Machine-learning estimates, not calculations

formula, symmetry, system, functional, remark, result
bixbyite In2O3, Ia-3, Cl at an O site next to an In vacancy, ML-HSE06, shallow levels aren't counted, position of the +1/0 level above the VBM 1.78 eV
Y3Al5O12, Ia-3d, "sulfur migration by the interstitial mechanism, garnet, charge -2", ML-estimated HSE06, -, kinetic barrier to long-range diffusion 1.18 eV
rutile (TiO2), -, In_Ti-Ta_Ti complex, ML-HSE06, shallow levels aren't counted, 0/-1 ionization level above the VBM 3.17 eV
hexagonal La2O3, -, Si on La's site next to interstitial H, ML-estimated HSE06, shallow levels aren't counted, 0/-2 charge-state transition energy above the VBM 4.91 eV